# Neural-network predictions for real and hypothetical materials

ML-r²SCAN+U+rVV10 shifted to the HSE06 gap gives tetragonal VFe₇Co₃Cl₆ [I4̄] a birefringence at 589 nm of 0.68.

ML-r²SCAN shifted to the HSE06 gap gives monoclinic BaCuCrS₃ [P2₁/m] a birefringence at 589 nm of 0.50.